# ML estimates (not simulated directly)

According to ML-r2SCAN, Fr3K3Rb2F8 (P3m1) (remark: without LO-TO splitting) has a top optical phonon of 292 cm⁻¹.

At the ML-r2SCAN level, amorphous GeSeS (atomic ratio Ge:Se:S = 13:54:33) (remark: a learned potential made the glass) shows a static dielectric constant of 6.51.

At the ML-r²SCAN with HSE06 band edges level, the V3Si/AlGaN2(10-10) interface (remark: this method failed a lab check) shows an electron barrier of 1.61 eV.

At the ML-r2SCAN level, the ZrW2/GaP(100) interface shows an interface energy of -0.05 J/m².

At the ML-r2SCAN level, dilute-limit Mo incorporation in face-centered cubic Pd shows a heat of solution from its element of -0.71 eV.

At the ML-r²SCAN+rVV10 level, amorphous Ta–La–Ba–O (21.8 at.% Ta, 8.5 at.% La, 1.3 at.% Ba and 68.5 at.% O) (remark: a learned potential made the glass) shows a density of 7.36 g/cm³.

At the ML-r2SCAN level, SiTcO4 (C2/m) shows a shear modulus of 142 GPa.

At the ML-r2SCAN level, the (01-12) surface of BTaO4 (P3121) shows an ionization potential of 8.21 eV.

According to ML-r²SCAN+rVV10 with HSE06 band edges, fcc Ag(110)/c-BN(110) (remark: this method failed a lab check) has an electron barrier of 1.97 eV.

At the ML-r²SCAN+rVV10 with HSE06 band edges level, perovskite YScO3(100)/hexagonal MoS2(0001), coincidence cell 2 shows a valence offset (film less substrate) of -1.37 eV.

According to ML-r2SCAN, AlRh(OH)6 (P2_1) has a shear modulus of 57 GPa.

At the ML-HSE06 level, the (11-4) face of LuCu2O4 (C2/c) (from the bulk band edges) shows an ionization potential of 6.58 eV.

At the ML-r2SCAN level, a dilute Ga solute in Al (P63/mmc) shows a heat of solution from its element of 0.36 eV.

According to ML-HSE06, Mn2VCl6 (P-31m) has an estimated band gap of 4.14 eV.

At the ML-r2SCAN level, a neutral vacancy on the nitrogen sublattice in AgTi4N3 (P6_3/mmc) (N-rich) shows a defect formation energy of 3.57 eV.

At the ML-r2SCAN level, ScZrC2 (R-3m) shows an estimated band gap of 0.00 eV.